Surrogate-model predictions

| Crystal | System | Functional | Remark | Result |
|---|---|---|---|---|
| wurtzite GaN | Cl on N's site next to Zr on Ga's site | ML-estimated HSE06 | shallow levels aren't counted | charge transition level (+3/+1) below the conduction band minimum 0.8 eV |
| bixbyite Sc2O3 | F in interstitial configuration with charge +1 | estimated r2SCAN | - | migration barrier 2.16 eV |
| zinc-blende GaSb | Cu_Ga-V_Ga pair with charge +1 | ML-predicted HSE06 | - | diffusion barrier 1.4 eV |
| cuprite Cu2O | P_O-F_i pair | ML-HSE06 | shallow levels aren't counted | transition level above valence band (0/-1) 1.31 eV |